# Learned estimates of DFT results for materials that may not exist

ML-r²SCAN+U run on Ca2NiPaO6 (C2/m) finished: orientation-averaged linear expansion coefficient α(300 K) = 9.1 ppm/°C